Learned estimates of DFT results for known or invented materials (not calculations):

Q: What does ML-r2SCAN give for the interchange of one Sn atom and one Ru atom in Ru$_7$SnO$_{16}$ [Immm] (charge: 0)?
A: The formation energy of a pair of neighbouring anti-site defects is 0.0 eV.

Q: What does ML-r²SCAN+U give for the interchange of one Cr atom and one Zn atom in ZnCr$_2$O$_4$ [Ima2] (charge: 0)?
A: The formation energy of a pair of neighbouring anti-site defects is 1.6 eV.

Task: estimate the ML-r2SCAN result for the interchange of one Zr atom and one Fe atom in Zr$_6$FeCu [I4/mmm] (charge: 0).
Answer: formation energy of a pair of neighbouring anti-site defects 1.0 eV

Q: What does ML-r2SCAN give for Ge and Sc on each other's sites in ScGe2 [Cmcm] (charge: 0)?
A: The formation energy of a pair of neighbouring anti-site defects is 2.8 eV.